Estimates for ideal, clean interfaces

orthorhombic Cr3C2 (001)/cubic PbS (100) by ML-estimated r2SCAN+rVV10 (remark: this method failed a lab check: work of separation) -> work of separation 2.36 J/m2